Machine-learning estimates for possibly hypothetical materials (not first-principles results)

With ML-HSE06 with spin–orbit coupling, we obtain for InAs/In0.3125Ga0.6875As on In0.6875Ga0.3125P(001) (remark: this method failed a lab check) a CBO (In₀.₃₁₂₅Ga₀.₆₈₇₅As − InAs) of 0.28 eV.

With ML-HSE06 with spin–orbit coupling, we obtain for the GaSb₀.₈₁₂₅As₀.₁₈₇₅/InAs₀.₅₆₂₅P₀.₁₈₇₅Sb₀.₂₅ interface, (001) orientation, at the in-plane lattice constant of In₀.₆₂₅Al₀.₃₇₅As (remark: this method failed a lab check) a VBO (GaAs₀.₁₈₇₅Sb₀.₈₁₂₅ − InAs₀.₅₆₂₅P₀.₁₈₇₅Sb₀.₂₅) of 0.25 eV.

With ML-r²SCAN, quasi-harmonic to first order, we obtain for Be3 Ge2 Hf1 (space group C2/m) an average linear CTE at 300 K (r2SCAN) of 10.9 10⁻⁶/K.

With ML-HSE06 hybrid DFT, we obtain for Se on Zn's site in BeZn2Se3 (space group Cc) (remark: further charges may be stable) a (0/1+) thermodynamic transition level above the valence band edge of 0.67 eV.

Calculations on the Ga₀.₈₁₂₅In₀.₁₈₇₅As/In₀.₁₈₇₅Al₀.₀₆₂₅Ga₀.₇₅As₀.₅Sb₀.₅ interface, (001) orientation, at the in-plane lattice constant of InP with ML-HSE06 with spin–orbit coupling (remark: this method failed a lab check) yield a VBO (In₀.₁₈₇₅Ga₀.₈₁₂₅As − In₀.₁₈₇₅Al₀.₀₆₂₅Ga₀.₇₅As₀.₅Sb₀.₅) of -0.31 eV.

Calculations on Nb5 P3 Zn2 (space group Pmn2₁) with ML-optB88-vdW yield an estimated energy gap of 0.00 eV.

With ML-r2SCAN meta-GGA, we obtain for H1 Li1 O4 S1 (space group P2₁/c) (remark: without LO-TO splitting) a highest phonon wavenumber at q = 0 (without LO–TO splitting) of 3223 1/cm.

With ML-r²SCAN+rVV10, we obtain for Os(0001) on VB(101) (CrB structure) (remark: this method failed a lab check) a work of separation (WoS) of 5.16 J m-2.

With ML-r2SCAN meta-GGA, we obtain for a dilute Y impurity in face-centered cubic Rh a solution energy E_sol (elemental solute reference) of -1.12 eV.

With ML-r²SCAN+rVV10 with HSE06 band edges, we obtain for monolayer PdSe2 on TaSe2 (remark: this method failed a lab check) a barrier height ΦBn of 1.67 eV.

With ML-r2SCAN meta-GGA, we obtain for the a-SiO₂/a-HfO₂ interface with PoO_x interlayer (remark: a learned potential made the glass; this method failed a lab check; the HfO2 is largely crystalline) a ΔVT of -0.844 V.

Calculations on R-3c PrAlO3(0001) on F-43m ZnSe(110) with ML-r²SCAN+rVV10 with HSE06 band edges (remark: 4f levels left out) yield a VBO (PrAlO₃ − ZnSe) of -2.77 eV.